# Estimates from a network trained on simulations for possibly hypothetical materials (not simulated directly)

Within ML-HSE06, Al$_\text{Si}$ in S$_{2}$Si in P2$_{1}$/c (remark: further charges may be stable) is found to have a (0/-) CTL above the VBM of 0.76 eV.
Se$_\text{P}$ in Ba$_{3}$P$_{4}$Sn$_{2}$ in P2$_{1}$/c was studied in ML-HSE06 (remark: further charges may be stable), where its (0/-) CTL above the VBM equals 1.33 eV.
Within ML-r²SCAN with HSE06 band edges, Cl$_\text{O}$ in Ca$_{2}$O$_{8}$Se$_{3}$ in P$\bar{1}$ (remark: further charges may be stable) is found to have a (0/-) CTL above the VBM of 2.91 eV.
Within ML-HSE06, V$_\text{Ga}$ in GaS in R3m (remark: further charges may be stable) is found to have a (0/-) CTL above the VBM of 0.25 eV.
C$_\text{N}$ in N$_{3}$VZn$_{2}$ in C2/c was studied in ML-r²SCAN with HSE06 band edges (remark: further charges may be stable), where its (0/-) CTL above the VBM equals 0.49 eV.
Within ML-HSE06, Li$_\text{Zn}$ in Be$_{2}$Se$_{3}$Zn in Cc (remark: further charges may be stable) is found to have a (0/-) CTL above the VBM of 0.10 eV.
Au on Zn's site in ZnSr4Au2O8 in I4/mmm was studied in ML-r²SCAN with HSE06 band edges (remark: further charges may be stable), where its (0/-) CTL above the VBM equals 1.79 eV.
Within ML-DD-RSH-CAM, Mg$_\text{In}$ in ordered In$_{0.5}$Al$_{0.5}$P in I$\bar{4}$2d (remark: further charges may be stable) is found to have a (0/-) CTL above the VBM of 0.06 eV.
Within ML-DD-RSH-CAM, In$_\text{Sr}$ in In$_{2}$Se$_{4}$Sr in Fddd (remark: further charges may be stable) is found to have a (0/-) CTL above the VBM of 1.56 eV.
Cl on O's site in BaSr2O3 in P-3m1 was studied in ML-HSE06 (remark: further charges may be stable), where its (0/-) CTL above the VBM equals 4.51 eV.
Cu$_\text{i}$ in Mo$_{2}$O$_{8}$Zr in C2/m was studied in ML-HSE06 (remark: further charges may be stable), where its (0/-) CTL above the VBM equals 4.10 eV.
Within ML-r²SCAN+rVV10 with HSE06 band edges, Ru$_\text{Ge}$ in GeSe$_{2}$ in I$\bar{4}$2d (remark: further charges may be stable) is found to have a (0/-) CTL above the VBM of 1.37 eV.